Machine-learning estimates, not calculations

Formula	Space group	System	Method	Remark	Result
o-HfO2	No. 29	Li-F pair (Li_i–F_i)	ML-predicted HSE06	-	E_bind (F_i[-] + Li_i[-] ⇌ (F_i-Li_i)[2-], positive = bound) 0.35 eV
rhombohedral LaAlO3	No. 167	Zn-Ti pair (Zn_Al–Ti_Al)	ML-predicted HSE06	shallow levels aren't counted	E(+/2+) - E_VBM 0.3 eV
TiO2	No. 141	diffusion of interstitial Co, anatase, q = 0	ML-r²SCAN	-	migration barrier 0.8 eV
wurtzite AlN	P63mc	Cl on N's site next to N on Al's site	ML-predicted HSE06	shallow levels aren't counted	E_CBM - E(-/0) 1.45 eV
monoclinic ZrO2	-	vacancy-Y pair (V_Zr–Y_Zr)	surrogate HSE06	-	E_bind (Y_Zr[-] + V_Zr[2-] ⇌ (Y_Zr-V_Zr)[3-], positive = bound) 0.07 eV
TiC	No. 225	diffusion of Ti-site Sn via Ti vacancies, rock-salt	ML-predicted r²SCAN	-	migration barrier 5.24 eV
GaP	-	K-Ba pair (K_i–Ba_Ga)	ML-predicted HSE06	-	E_bind (Ba_Ga[-] + K_i[+] ⇌ (Ba_Ga-K_i)[0], positive = bound) 0.59 eV
bixbyite In2O3	Ia-3	B on In's site next to interstitial Li	estimated HSE06	-	E_bind (Fermi level at the conduction band minimum, positive = bound) 0.59 eV
ZrN	No. 225	diffusion of Zr-site Na via Zr vacancies, rock-salt	estimated r²SCAN	-	migration barrier 3.5 eV
ordered In0.5Ga0.5As	No. 115	diffusion of interstitial Si, ordered zinc-blende, q = +4	ML-r²SCAN	-	migration barrier 1.42 eV
cubic Sc2O3	-	F-W pair (F_i–W_Sc)	surrogate HSE06	shallow levels aren't counted	E(0/+) - E_VBM 3.44 eV
wurtzite BeO	P63mc	C on O's site next to interstitial H	estimated HSE06	-	E_bind (C_O[4+] + H_i[+] ⇌ (C_O-H_i)[5+], positive = bound) -1.91 eV
HfZrO4	Pc	C on O's site next to In on Hf's site, an ordered alloy	ML-HSE06	shallow levels aren't counted	E(3-/-) - E_VBM 3.32 eV
MgO	-	diffusion of interstitial Sn, q = 0	surrogate HSE06	-	migration barrier 0.67 eV
4H-SiC	P63mc	Ge on Si's site next to I on C's site	ML-predicted HSE06	shallow levels aren't counted	E(2+/3+) - E_VBM 1.83 eV
fluorite CaF2	-	H-Sn pair (H_i–Sn_Ca)	surrogate HSE06	-	E_bind (Sn_Ca[2+] + H_i[+] ⇌ (Sn_Ca-H_i)[3+], positive = bound) -0.63 eV